ML estimates for real and hypothetical materials (not simulated directly).

ML-r2SCAN+rVV10 gives the Rb3AuO(100)/tetragonal PbTiO3(100) interface (remark: this method failed a lab check) a W_sep of 1.54 J m⁻². ML-r2SCAN gives the Na9CaZr24N36 (10-1) surface in Pm a surface energy per unit area of 1.26 J m⁻². ML-r2SCAN gives the Ir3Sc/amorphous ZrO2 interface, with 4.5 interfacial O atoms per nm² (remark: a learned potential made the glass; this method failed a lab check) a Φm,eff of 4.53 eV. ML-r2SCAN with HSE06's shift predicts that amorphous La48Si37Al15 oxynitride with 34% N (remark: a learned potential made the glass; this method failed a lab check) has a predicted Tauc gap of 4.08 eV. ML-r2SCAN+rVV10 with HSE06 band edges predicts that TmNiSb(110) on SnO(001) (remark: 4f levels left out) has a valence-band offset (TmNiSb minus SnO) of 0.28 eV. ML-r2SCAN+rVV10 predicts that the As2TeSe2 (101) surface in Pnma has a surface energy per unit area of 0.23 J m⁻². ML-r2SCAN+rVV10 predicts that the Al7Si16AsO48 (1-10) surface in P1 has a surface energy per unit area of 0.52 J m⁻². ML-r2SCAN predicts that NaW3Si6 in P4/mmm has a ρ(300 K) of 35.4 μΩ cm.